{"compound": "a-Hf0.7Ge0.3O2 gate dielectric on silicon", "method": "ML-r2SCAN with hybrid band edges", "remark": "a learned potential made the glass; this method failed a lab check", "electron barrier height [eV]": 1.35}